Surrogate-model predictions

We ran estimated r²SCAN+rVV10 on a tetragonal Rb2CaH4(001)/cubic In2O3(100) junction and found that its ideal work of separation (W_sep) is 1.42 J/m².
We ran estimated r²SCAN+rVV10 on a tetragonal WSi2(101)/monoclinic Al2O3(100) junction (remark: this method failed a lab check: work of separation) and found that its ideal work of separation (W_sep) is 0.32 J/m².